Estimates for ideal, clean interfaces

estimated r2SCAN+rVV10 predicts that a hcp Er(0001)/inverse perovskite Ti₃InN(100) junction has a work of separation per unit area of 2.96 J m⁻².
estimated r2SCAN+rVV10 predicts that a wurtzite-stannite Cu₂HgSiSe₄(010)/cubic Li₂Te(111) junction has a work of separation per unit area of 0.34 J m⁻².
estimated r2SCAN+rVV10 predicts that a tetragonal FePt(001)/B2 PrCd(111) junction has a work of separation per unit area of 3.79 J m⁻².
estimated r2SCAN+rVV10 gives a cubic VH₂(110)/CuAu-type NbIr(110) junction a work of separation per unit area of 4.31 J m⁻².
estimated r2SCAN+rVV10 gives Pbcn V2C(110) on P4/mmm TaRu(101) a work of separation per unit area of 4.54 J m⁻².
estimated r2SCAN+rVV10 predicts that Pm-3m TbZn(110) on P3121 GaPO4(10-10) (remark: this method failed a lab check: work of separation) has a work of separation per unit area of 1.73 J m⁻².
estimated r2SCAN+rVV10 gives an α-W(110)/cubic LaP(100) junction (remark: this method failed a lab check: work of separation) a work of separation per unit area of 2.62 J m⁻².
estimated r2SCAN+rVV10 gives Pm-3m HfRu(100) on I4/mmm Y2BiO2(101) a work of separation per unit area of 2.18 J m⁻².
estimated r2SCAN+rVV10 predicts that a fcc Cu(111)/rhombohedral NaLuS₂(10-14) junction (remark: this method failed a lab check: work of separation) has a work of separation per unit area of 1 J m⁻².
estimated r2SCAN+rVV10 gives an orthorhombic IrSi(011)/hexagonal BaAgP(10-10) junction (remark: this method failed a lab check: work of separation) a work of separation per unit area of 1.3 J m⁻².
estimated r2SCAN+rVV10 predicts that a hexagonal PtSb(10-10)/rhombohedral CdCl₂(0001) junction (remark: this method failed a lab check: work of separation) has a work of separation per unit area of 0.2 J m⁻².
estimated r2SCAN+rVV10 predicts that P4/mmm TiAl(001) on Im-3m Fe(100) has a work of separation per unit area of 5.65 J m⁻².
estimated r2SCAN+rVV10 gives a hexagonal Dy(10-10)/rhombohedral Sr₃P₂O₈(0001) junction (remark: this method failed a lab check: work of separation) a work of separation per unit area of 0.94 J m⁻².
estimated r2SCAN+rVV10 gives P4/mmm FePd(101) on Pbca ZnSb(010) (remark: this method failed a lab check: work of separation) a work of separation per unit area of 1.88 J m⁻².
estimated r2SCAN+rVV10 gives Fm-3m Al(111) on Pnma SrCaSi(100) (remark: this method failed a lab check: work of separation) a work of separation per unit area of 1.09 J m⁻².
estimated r2SCAN+rVV10 gives an orthorhombic Sc₂S₃(001)/tetragonal LaCuOSe(101) junction a work of separation per unit area of 0.86 J m⁻².
estimated r2SCAN+rVV10 predicts that Pm-3m CsAu(110) on Fd-3m C(111) has a work of separation per unit area of 0.8 J m⁻².
estimated r2SCAN+rVV10 gives a delafossite PtCoO₂(0001)/rhombohedral MgPdF₆(0001) junction (remark: this method failed a lab check: work of separation) a work of separation per unit area of 4.17 J m⁻².
estimated r2SCAN+rVV10 gives Pm-3m TiRe(100) on Im-3m V(100) a work of separation per unit area of 8.88 J m⁻².
estimated r2SCAN+rVV10 gives a Cu3Au-type NbIr₃(110)/cubic Li₂AgSb(110) junction (remark: this method failed a lab check: work of separation) a work of separation per unit area of 3.15 J m⁻².
estimated r2SCAN+rVV10 gives a tetragonal Sm₂O₂Te(103)/trigonal CaMg₂As₂(10-11) junction a work of separation per unit area of 0.89 J m⁻².
estimated r2SCAN+rVV10 gives an orthorhombic Ru₅Si₃(010)/tetragonal ZnCN₂(110) junction (remark: this method failed a lab check: work of separation) a work of separation per unit area of 1.23 J m⁻².
estimated r2SCAN+rVV10 gives Pm-3m TiRu(100) on P3112 V6C5(0001) a work of separation per unit area of 5.61 J m⁻².
estimated r2SCAN+rVV10 predicts that a cubic SrMg(111)/cubic LaP(100) junction (remark: this method failed a lab check: work of separation) has a work of separation per unit area of 1.13 J m⁻².